| crystal | space group | case | theory | ionization potential [eV] |
|---|---|---|---|---|
| AlGaHgSiAs$_4$ (0 1 0) surface | #7 | - | ML-DFT (r2SCAN) | 5.29 |
| Ba3Nb(O2)4 | I-42m | (102) surface | ML-DFT (r2SCAN) | 4.35 |
| Be$_2$MgSb$_2$As$_4$O$_{18}$ (01$\bar{1}$1) surface | #147 | - | ML-r2SCAN+rVV10 | 7.84 |
| Sn$_2$V$_3$MgO$_8$ (2 0 1) surface | #63 | - | ML-r2SCAN+U | 3.99 |
| Cr$_2$LiGe$_2$F$_{15}$ (10$\bar{1}$0) surface | #182 | - | ML-r2SCAN+U | 8.78 |
| Ga$_6$InSc$_3$N$_{10}$ (1 0 0) surface | #36 | - | ML-DFT (r2SCAN) | 5.04 |
| NiMgBaF$_7$ (1 0 $\bar{2}$) surface | #14 | - | ML-r2SCAN+rVV10 | 8.04 |
| MnCdS$_3$ (10$\bar{1}$4) surface | #167 | - | ML-r2SCAN+U | 6.00 |
| Sn$_2$CuIn$_4$MnO$_{12}$ (0 1 $\bar{1}$) surface | #1 | - | ML-r2SCAN+U | 5.56 |
| Sn$_2$Ta$_2$Ba$_5$O$_{14}$ (0 1 0) surface | #65 | - | ML-DFT (r2SCAN) | 4.54 |
| Ga$_2$SnTe$_2$Se$_2$ (0 1 1) surface | #66 | - | ML-r2SCAN+rVV10 | 5.64 |
| BaCd2O3 | Pmmn | (100) surface | ML-r2SCAN+rVV10 | 4.54 |